Estimates for ideal, clean interfaces

When Pm-3m ScPd3(100) on P63/mmc Tl(0001) is calculated with ML-estimated r2SCAN+rVV10, the work per unit area to separate the interface into two free surfaces is 2.3 J/m2.

We ran ML-estimated r2SCAN+rVV10 on P63/mmc Os(10-11) on I-4 Ti3Ge(101) and found that its work per unit area to separate the interface into two free surfaces is 5.6 J/m2.